Surrogate-model predictions

SrSnO3(010) with a Cu3TaTe4(110) overlayer by surrogate r2SCAN+rVV10 => work of interfacial separation 0.6 J m-2
Imma Zn2SnO4(001) [spinel (100)] on I4/mcm RbN3(001) by surrogate r2SCAN+rVV10 => work of interfacial separation 0.77 J m-2
AlB2(0001) with a VN(100) overlayer by surrogate r2SCAN+rVV10 => work of interfacial separation 1.76 J m-2
AlP(110) with a BiTaO4(010) overlayer by surrogate r2SCAN+rVV10 => work of interfacial separation 0.95 J m-2
Cmcm HfTe5(010) on R-3m GaGeTe(0001) by surrogate r2SCAN+rVV10 (remark: this method failed a lab check: work of separation) => work of interfacial separation 0.22 J m-2
MgTa2O6(100) with a ZrN(100) overlayer by surrogate r2SCAN+rVV10 (remark: this method failed a lab check: work of separation) => work of interfacial separation 1.29 J m-2
RbTbSe2(10-14) with a CuBSe2(101) overlayer by surrogate r2SCAN+rVV10 => work of interfacial separation 0.65 J m-2
CuZn(110) deposited on Si3N4(10−10) (β-silicon nitride structure) by surrogate r2SCAN+rVV10 (remark: this method failed its lab check) => work of separation (WoS) 1.56 J m-2
YPtSb(110) with a LaMg(110) overlayer by surrogate r2SCAN+rVV10 (remark: this method failed a lab check: work of separation) => work of interfacial separation 1.93 J m-2
Y3Ge5(001) with a LaPd3(100) overlayer by surrogate r2SCAN+rVV10 => work of interfacial separation 3.77 J m-2
Pm-3m YPd3(100) on P4/mmm TaRu(101) by surrogate r2SCAN+rVV10 => work of interfacial separation 4.08 J m-2
Ba4As2O(101) with a HoMg(110) overlayer by surrogate r2SCAN+rVV10 (remark: this method failed a lab check: work of separation) => work of interfacial separation 1.03 J m-2